Neural-network predictions for materials that may not exist (not first-principles results):

Y5Si3 on GaAs(001) by ML-r2SCAN with HSE06 band edges (remark: this method failed a lab check) → Schottky barrier height for electrons 0.30 eV
Ni₂Ga₃–InAlP₂(110) interface by ML-r2SCAN with HSE06 band edges (remark: this method failed a lab check) → Schottky barrier height for electrons 1.09 eV
Rh₂Si–ZnO(0001) interface by ML-r2SCAN with HSE06 band edges (remark: this method failed a lab check) → Schottky barrier height for electrons -0.45 eV
YH₂–c-BN(110) interface by ML-r2SCAN with HSE06 band edges (remark: this method failed a lab check) → Schottky barrier height for electrons 2.49 eV
YIr₂–GaAs(001) interface by ML-r2SCAN with HSE06 band edges (remark: this method failed a lab check) → Schottky barrier height for electrons 0.36 eV
HfIr₃–CdZnTe₂(001) interface by ML-r2SCAN with HSE06 band edges (remark: this method failed a lab check) → Schottky barrier height for electrons 0.86 eV
PtSi on Ge(001) by ML-r2SCAN with HSE06 band edges (remark: this method failed a lab check) → Schottky barrier height for electrons 0.65 eV
V₂C–ZnSe(001) interface by ML-r2SCAN with HSE06 band edges (remark: this method failed a lab check) → Schottky barrier height for electrons 1.03 eV
YH₂–diamond(110) interface by ML-r2SCAN with HSE06 band edges (remark: this method failed a lab check) → Schottky barrier height for electrons 4.20 eV
MnSi–CdTe(001) interface by ML-r2SCAN with HSE06 band edges (remark: this method failed a lab check) → Schottky barrier height for electrons 0.42 eV
LaS on H-terminated diamond(111) by ML-r2SCAN with HSE06 band edges (remark: this method failed a lab check) → Schottky barrier height for electrons 3.85 eV
TaB–3C-SiC(001) interface by ML-r2SCAN with HSE06 band edges (remark: this method failed a lab check) → Schottky barrier height for electrons 0.52 eV